ML-HSE06, on the structure from r2SCAN gives Co2FeO4 (Imma) an optical dielectric constant ε∞ calculated with HSE06 of 5.54. ML-HSE predicts that MgNa₂Se₄Ti (I-4, #82) has a high-frequency relative permittivity of 4.37. ML-HSE predicts that AlCr2V3O12 (C2/m) has a high-frequency relative permittivity of 5.09. ML-HSE gives InS₇Y₃Zn (P6₃, #173) a high-frequency relative permittivity of 6.15. ML-r²SCAN gives NaScGeSe4 (Pnma) a r2SCAN high-frequency relative permittivity of 6.35. ML-r²SCAN gives B₁₀Ca₄ClF₂NaS₁₈ (P2₁/c, #14) a r2SCAN high-frequency relative permittivity of 4.24. ML-r²SCAN predicts that AlBiO₁₂Sc₆ (P6₃/m, #176) has a high-frequency relative permittivity of 4.60. ML-HSE gives B₂InMoO₆ (R-3, #148) a high-frequency relative permittivity of 3.70. ML-HSE predicts that Fr2CuVSe4 (Fddd) has a high-frequency relative permittivity of 4.82. ML-HSE predicts that Cu2WS4 (P-62m) has a high-frequency relative permittivity of 6.07. ML-HSE predicts that Sr14Sn3Si12 (R3) has a high-frequency relative permittivity of 12.0. ML-r²SCAN predicts that yttrium oxide fluoride (YOF) (R-3m, #166) has a r2SCAN high-frequency relative permittivity of 3.22. ML-HSEsol predicts that B₁₄Se₅ (Cmcm, #63) has a high-frequency relative permittivity of 6.20. ML-HSE predicts that Bi₂F₆W (Pc, #7) has a high-frequency relative permittivity of 4.34. ML-HSE gives BeNiO₁₂Ti₂Zn₂Zr₂ (P-3, #147) a high-frequency relative permittivity of 4.50. ML-HSE predicts that PRhS (P2₁3, #198) has a high-frequency relative permittivity of 13.8. ML-HSE gives BaS₄Sc₂ (P-4m2, #115) a high-frequency relative permittivity of 5.94. ML-HSE gives AsCK₂O₇P (P2₁/m, #11) a high-frequency relative permittivity of 2.35. ML-r2SCAN+U and HSE06 gives Fe₃LuO₁₂Ta (P2₁/c, #14) a high-frequency relative permittivity of 5.10. ML-HSE predicts that Ba₃HfO₅ (I4/mcm, #140) has a high-frequency relative permittivity of 3.59. ML-r2SCAN and r2SCAN+rVV10 gives Mn₂O₅W (P2₁/c, #14) a high-frequency relative permittivity of 5.07. ML-HSE predicts that CoF₅Pb (C2/c, #15) has a high-frequency relative permittivity of 2.99. ML-HSE predicts that K3Mg3HgRhF14 (Amm2) has a high-frequency relative permittivity of 2.18. ML-r²SCAN gives terbium scandate (TbScO₃) (Pnma, #62) a r2SCAN high-frequency relative permittivity of 4.37.